Calculated results with some random noise added

Calculations on the B_Si-Mg_Si complex in 4H-SiC in P63mc with approximate HSE06 (remark: B_Si–Mg_Si can rearrange into a lower defect) yield a binding energy (attraction positive) for B_Si(-1) + Mg_Si(+1) → B_Si–Mg_Si(0) of 0.4 eV.
Calculations on a nearest-neighbor pair of a N_i interstitial and Ti substituting for Hf in monoclinic HfO2 with approximate HSE06 (remark: a lower state of Ti_Hf–N_i(-4) may be missing; Ti_Hf–N_i can rearrange into a lower defect; N_i(-3) can rearrange into a lower defect; the host may rearrange around N_i(-3); N_i can rearrange into a lower defect) yield a complex binding energy, Ti_Hf(-1) + N_i(-3) → Ti_Hf–N_i(-4) of 0.3 eV.
Calculations on a Li_Ga substitution beside a Cl atom occupying an O site in β-Ga2O3 with approximate HSE06 yield a transition level for 0/-1 relative to the VBM of 0.86 eV.
Calculations on the nearest-neighbour configuration of substitutional La on the Zr site and substitutional Mg on the Zr site in monoclinic ZrO2 with approximate HSE06 yield a pair binding energy at total charge -3 of -0.41 eV.
With approximate HSE06, we obtain for the nearest-neighbour configuration of Ti substituting for Hf and C occupying one O site in HfZrO4 in Pc (an ordered alloy) (remark: some electrons of C_O–Ti_Hf(-3) may be the host's own) a binding energy associated with C_O(-2) + Ti_Hf(-1) → C_O–Ti_Hf(-3) of -0.63 eV.